Surrogate-model predictions

With ML-estimated HSE06, we obtain for a fluorine interstitial adjacent to a substitutional gallium impurity at the zirconium site in monoclinic HfZrO4 (hafnium zirconate) (space group Pc) (atomically ordered alloy) a binding energy E_b for Fermi level at the host's own trapped hole's level (positive = bound) of 0.69 eV.
Calculations on a substitutional strontium impurity at the gallium site adjacent to a substitutional carbon impurity at the nitrogen site in GaN (gallium mononitride) with ML-HSE06 yield a binding energy E_b for (C_N–Sr_Ga)^{-} formed from C_N^{0} + Sr_Ga^{-} (positive = bound) of 0.46 eV.